The following values are all machine-learning estimates of the named functional's results, rather than calculations or measurements. Some random noise has been added.

Next is the nearest-neighbour pair of O occupying one Si site and W on the Si sublattice in Si (Fd-3m), where ML-estimated HSE06 puts the association energy (energy released on pairing, with all species neutral) at 2.46 eV.
As for the nearest-neighbour pair of a single O atom replacing Ge and a single Cu atom replacing Si in SiGe, ordered as zinc blende (the real alloy is random), the association energy (energy released on pairing, with all species neutral) with ML-estimated HSE06 comes out at 1.6 eV.
The pairing energy (isolated neutral defects minus neutral pair, positive if bound) for the Si monovacancy in SiGe after capturing one Ta atom in an interstitial position, according to ML-estimated HSE06, is 2.60 eV.
The value we adopt for the ML-estimated HSE06 interstitial trapping energy of Si (Fd-3m) containing an extra Zn atom between lattice sites attached to the vacancy-dopant cluster GeV (remark: all defects neutral) is 5.3 eV.
As for a single Na atom replacing Si and one Cr atom in place of a host Ge atom side by side in SiGe, the pair stabilization energy (energy saved by combining two neutral defects into a neutral complex) with ML-estimated HSE06 comes out at 2.08 eV.
If ML-estimated HSE06 is used for a pair of adjacent defects in SiGe, ordered as zinc blende (the real alloy is random) comprising one In atom in place of a host Ge atom and H substituting for Ge, the resulting pair binding strength (energy by which the neutral pair lies below its separate neutral constituents) is 0.98 eV.
For a vacancy whose nearest neighbours include two As and two Si in germanium, the total binding energy (energy released on assembling the neutral cluster from isolated neutral defects) expected from ML-estimated HSE06 is 3.01 eV.
We consider silicon containing a single Hf interstitial attached to a vacancy decorated with four Be on adjacent substitutional sites, for which the ML-estimated HSE06 attachment energy (one extra neutral interstitial joining a neutral cluster, positive if bound) is about 2.1 eV.
Going by ML-estimated HSE06, the attachment energy (one extra neutral interstitial joining a neutral cluster, positive if bound) for Si containing a single H interstitial attached to a single BV defect should be 2.88 eV.
[ML-estimated HSE06] The neutral complex binding energy for a defect pair in SiGe (F-43m) with a vacancy left by a missing Ge atom next to vanadium on the Si sublattice is 2.1 eV.
As for the vacancy-centred PMgV cluster in silicon, the vacancy-dopant cluster binding energy (amount by which the neutral cluster lies below all its isolated neutral parts) with ML-estimated HSE06 comes out at 4.43 eV.
